| Crystal | Method | ρ_mass [g/cm³] |
|---|---|---|
| a-Al₀.₄₅Si₀.₄₄Sc₀.₁₁OxNy (N/(N+O) = 0.27) | an ML model of a learned potential | 2.88 |
| amorphous Si95Sc5 oxynitride with 39% N | an ML model of a learned potential | 2.66 |
| a-Ga₉Ge₃₃S₅₈ | an ML model of a learned potential | 3.28 |
| a-Ga₅₉S₄₁ | an ML model of a learned potential | 3.92 |
| amorphous Si81Sr19 oxynitride with 32% N | an ML model of a learned potential | 2.99 |
| a-Sb₇Si₅Te₈₈ | an ML model of a learned potential | 5.71 |
| a-As₆₄Se₃₆ | an ML model of a learned potential | 4.35 |
| a-Si₀.₆₂Sc₀.₃₈O₁.₈₁ | an ML model of a learned potential | 2.71 |
| a-Si₀.₆₂Al₀.₂₉La₀.₀₉OxNy (N/(N+O) = 0.27) | an ML model of a learned potential | 3.10 |
| a-Ge₄₁Se₃₄Si₁₃Te₁₂ | an ML model of a learned potential | 4.40 |
| a-Si₀.₇₂Ti₀.₁₁Sc₀.₁Y₀.₀₇O₁.₉₁₅ | an ML model of a learned potential | 2.57 |
| amorphous Sb22S10Se68 | an ML model of a learned potential | 4.66 |
| amorphous Ti58Pt36Al6 oxide | an ML model of a learned potential | 4.67 |
| a-Ge₁₃In₁₂Sb₃₈Se₃₇ | an ML model of a learned potential | 5.50 |
| a-Si₀.₈₆Y₀.₁₄O₁.₉₃ | an ML model of a learned potential | 2.55 |
| a-As₈Ga₂₉Ge₃₉Se₂₄ | an ML model of a learned potential | 4.80 |
| a-Al₀.₆₆Si₀.₂₈Ti₀.₀₆O₁.₆₇ | an ML model of a learned potential | 2.71 |
| a-Ge₀.₉₃Y₀.₀₇O₁.₉₆₅ | an ML model of a learned potential | 3.31 |
| amorphous Si72Ta21Sc7 oxynitride with 30% N | an ML model of a learned potential | 3.83 |
| a-As₂₂Sb₆Se₅Si₁₂Te₅₅ | an ML model of a learned potential | 4.99 |
| amorphous Si51Y42Al7 oxide | an ML model of a learned potential | 3.61 |
| a-Ga₁₅Ge₄₀Se₄₀Si₅ | an ML model of a learned potential | 4.65 |
| a-GeOxNy (N/(N+O) = 0.4) | an ML model of a learned potential | 3.89 |
| a-Sr₀.₄₁Ti₀.₂₆Si₀.₁₇Ta₀.₁₆O₁.₆₇ | an ML model of a learned potential | 4.69 |
| a-Si₀.₉₂Y₀.₀₈O₁.₉₆ | an ML model of a learned potential | 2.38 |
| a-Ga₁₁Se₃₀Si₅₉ | an ML model of a learned potential | 3.75 |
| amorphous As22Sb31Al11Se36 | an ML model of a learned potential | 5.04 |
| amorphous Si19Te42Se39 | an ML model of a learned potential | 4.25 |
| a-As₂₆S₅₂Sb₂₂ | an ML model of a learned potential | 3.71 |
| a-As₃₀Ga₉Ge₂₂S₃₉ | an ML model of a learned potential | 3.76 |
| a-La₀.₄₆Si₀.₃₇Al₀.₁₇O₁.₆₈₅ | an ML model of a learned potential | 4.49 |
| a-Sb₂₄Se₃₆Te₄₀ | an ML model of a learned potential | 5.53 |